Neural-network predictions (not first-principles results):

When a Sb dopant on a W site (SbW) in WTe7O24 in P-1 is calculated with ML-DD-RSH-CAM (remark: further charges may be stable), the transition level above valence band (0/-1) is 2.08 eV.

When a (1 1 3)-oriented surface of Pd5PbAs in P4/mmm is calculated with ML-r²SCAN, the work function is 4.60 eV.

We ran ML-HSE on As0.19Te0.51Se0.3 glass (remark: a learned potential made the glass) and found that its predicted gap without tail states is 1.45 eV.

We ran ML-r²SCAN+rVV10 with HSE06 band edges on In(101)/ML BiOI (remark: this method failed a lab check) and found that its electron barrier is -0.44 eV.